Approximate values: calculated results with some random noise added.

We consider substitutional B on Si site 1 (2 Pt and 2 Si neighbors) in layer 1 of the a-Pt₀.₅₀Si₀.₅₀/Si interface (sample 2), for which the approximate HSE06 + spin-orbit coupling dopant segregation energy referenced to the bulk is about -0.3 eV.
Estimated dopant segregation energy referenced to the bulk for the phosphorus impurity occupying germanium site 4 in plane 3, surrounded by 3 Ge and 1 Si, at an amorphous Ti₀.₅₀(Si,Ge)0.50 contact on Si₀.₅Ge₀.₅ (sample 4) (approximate r²SCAN (VASP, relaxed, force limit: 0.01)): -0.41 eV.
System: substitutional Sn on Si site 4 (4 Ti and 3 Si neighbors) in layer 1 of the a-Ti₀.₅₀Si₀.₅₀/Si interface (sample 1); functional: approximate HSE06 + spin-orbit coupling; dopant segregation energy referenced to the bulk: -0.08 eV.
The approximate r²SCAN (VASP, relaxed, force limit: 0.01) result for the dopant segregation energy referenced to the bulk of Ga for Si in plane 4 (site 1, with 4 Si as neighbours) at a contact of amorphous Ti0.50Si0.50 on Si, sample 3 is -0.81 eV.
With the approximate r²SCAN (VASP, relaxed) functional, the dopant segregation energy referenced to the bulk for an atom of sulfur inserted among 1 Ti and 4 Si neighbours in a void of the amorphous Ti₀.₅₀Si₀.₅₀ contact film on Si (sample no. 1, site no. 2) works out to -2.50 eV.
For As substituting for Si in plane 4 (site 1, 4 Si neighbors) at the a-Ti₀.₃₃Si₀.₆₇/Si interface, sample 3, the dopant segregation energy referenced to the bulk expected from approximate HSE06 + spin-orbit coupling is about -0.16 eV.
As for substitutional In on Si site 1 (1 Ti and 4 Si neighbors) in layer 2 of the a-Ti₀.₅₀Si₀.₅₀/Si interface (sample 3), the dopant segregation energy referenced to the bulk with approximate r²SCAN (VASP, relaxed, spin orbit: False) comes out at -1.2 eV.
[approximate r²SCAN (Ansatz, unrelaxed, k points: 2)] The dopant segregation energy referenced to the bulk for P for Si in plane 2 (site 1, with 4 Si as neighbours) at a contact of amorphous Ni0.50Si0.50 on Si, sample 3 is about -1.1 eV.
The predicted dopant segregation energy referenced to the bulk for substitutional B on Si site 2 (1 Ti and 3 Si neighbors) in layer 2 of the a-Ti₀.₅₀Si₀.₅₀/Si interface (sample 16), using approximate HSE06 (Ansatz, unrelaxed, k points: 2), is -0.6 eV.
The predicted dopant segregation energy referenced to the bulk for As for Si in plane 4 (site 4, with 4 Si as neighbours) at a contact of amorphous Ti0.50Si0.50 on Si, sample 9, using approximate r²SCAN (VASP, relaxed, k points: 4), is -0.3 eV.
The approximate HSE06 + spin-orbit coupling functional places the dopant segregation energy referenced to the bulk for C_Ge at film site 17 of the a-Ti₀.₅₀(Si,Ge)0.50/Si₀.₅Ge₀.₅ contact (wide sample 3, neighbors: 5 Ti, 1 Ge, 3 Si) at -1.94 eV.
For substitutional gallium on silicon site 2 of atomic plane 1, surrounded by 1 Ti, 1 Ge and 3 Si, in wide sample 9 of an amorphous Ti₀.₅₀(Si,Ge)0.50 contact to Si₀.₅Ge₀.₅, we find the approximate r²SCAN (VASP, relaxed, datasets: semicore) dopant segregation energy referenced to the bulk to be about -0.44 eV.
In the approximate HSE06 + spin-orbit coupling description of the selenium impurity in a cavity of the amorphous Ti₀.₅₀(Si,Ge)0.50 overlayer at its contact with the Si₀.₅Ge₀.₅ substrate (site 3, neighbouring 3 Ti, 2 Ge and 2 Si, sample 17), the dopant segregation energy referenced to the bulk is -2.64 eV.
For the S-for-Ge substitution at plane 5, site 8 (1 Ge + 3 Si coordination) in wide sample 3 of the a-Ti₀.₅₀(Si,Ge)0.50-on-Si₀.₅Ge₀.₅ contact, the dopant segregation energy referenced to the bulk expected from approximate r²SCAN (Ansatz, on VASP's structure) is about -0.43 eV.
In approximate r²SCAN (Ansatz, on VASP's structure), the dopant segregation energy referenced to the bulk associated with the Ga impurity occupying Si site 10 in the amorphous Ti₀.₅₀Si₀.₅₀ contact film on Si (sample 15, neighbouring atoms: 6 Ti and 2 Si) is about -0.43 eV.
